Output of a DFT surrogate for known or invented materials (not first-principles results).

ML-r²SCAN+rVV10 gives I4₁/a BaMoO₄ (112)/Fm-3m CoSi₂ (110) (remark: this method failed a lab check) a work of separation of 1.07 J/m².
ML-r²SCAN+rVV10 gives Cmcm Fe3Al2Si4(010) on Fm-3m YH2(111) (remark: this method failed a lab check) a work of separation of 2.31 J/m².